Predictions of a model fitted to DFT for possibly hypothetical materials (not simulated directly)

We ran an ML model of a dielectric-dependent hybrid with spin–orbit coupling on Ba0.5Pb0.5SnO3/LaSc0.5In0.5O3 on SrTiO3(001) (remark: this method failed a lab check) and found that its valence band offset of Ba₀.₅Pb₀.₅SnO₃ with respect to LaSc₀.₅In₀.₅O₃ is 0.15 eV.
When Ba₀.₅Ca₀.₅Hf₀.₇₅Sn₀.₂₅O₃/YLuO₃, (001) orientation, at the in-plane lattice constant of NdScO₃ is calculated with an ML model of a dielectric-dependent hybrid with spin–orbit coupling (remark: this method failed a lab check), the valence band offset of Ba₀.₅Ca₀.₅Hf₀.₇₅Sn₀.₂₅O₃ with respect to YLuO₃ is -1.13 eV.
When LaLuO₃/PbZrO₃, (001) orientation, at the in-plane lattice constant of PbZr₀.₇₅Sn₀.₂₅O₃ is calculated with an ML model of a dielectric-dependent hybrid with spin–orbit coupling (remark: this method failed a lab check), the valence band offset of LaLuO₃ with respect to PbZrO₃ is -0.42 eV.
When BaZr0.75Ti0.25O3/PbZr0.25Ti0.75O3 on Ba0.5Sr0.5ZrO3(001) is calculated with an ML model of a dielectric-dependent hybrid with spin–orbit coupling (remark: this method failed a lab check), the valence band offset of BaZr₀.₇₅Ti₀.₂₅O₃ with respect to PbZr₀.₂₅Ti₀.₇₅O₃ is -0.93 eV.
When LaAl₀.₇₅Sc₀.₂₅O₃/CaSnO₃, (001) orientation, at the in-plane lattice constant of Ca₀.₅Pb₀.₅Zr₀.₇₅Ti₀.₂₅O₃ is calculated with an ML model of a dielectric-dependent hybrid with spin–orbit coupling (remark: this method failed a lab check), the valence band offset of LaAl₀.₇₅Sc₀.₂₅O₃ with respect to CaSnO₃ is 0.78 eV.
When SrZr₀.₂₅Ti₀.₇₅O₃/SrTiO₃, (001) orientation, at the in-plane lattice constant of KTa₀.₅Nb₀.₅O₃ is calculated with an ML model of a dielectric-dependent hybrid with spin–orbit coupling (remark: this method failed a lab check), the valence band offset of SrZr₀.₂₅Ti₀.₇₅O₃ with respect to SrTiO₃ is -0.26 eV.
When β-Al₁.₂₅In₀.₅Ga₀.₂₅O₃/β-(Al₀.₇₅Ga₀.₂₅)₂O₃, (001) orientation, at the in-plane lattice constant of β-In₀.₂₅Ga₁.₇₅O₃ is calculated with an ML model of a dielectric-dependent hybrid with spin–orbit coupling (remark: this method failed a lab check), the valence band offset of β-Al₁.₂₅In₀.₅Ga₀.₂₅O₃ with respect to β-Al₁.₅Ga₀.₅O₃ is 0.12 eV.
We ran an ML model of a dielectric-dependent hybrid with spin–orbit coupling on PbTiO3/Ba0.5Sr0.5TiO3 on SrTiO3(001) (remark: this method failed a lab check) and found that its valence band offset of PbTiO₃ with respect to Ba₀.₅Sr₀.₅TiO₃ is 0.89 eV.